formula	space group	method	position of the strongest infrared absorption band [cm⁻¹]
NaO₁₂P₄Sm	C2/c	ML-DFT-r2SCAN	1035